Estimates from a network trained on simulations for possibly hypothetical materials (not calculations):

When Sr2Li2Ta2GaO6F7 [P-1, no. 2] is calculated with ML-DFT (r2SCAN), the CBM effective mass is 5.2 m_e.

When C20H17NO [P-1, no. 2] is calculated with ML-r²SCAN+rVV10, the CBM effective mass is 6.2 m_e.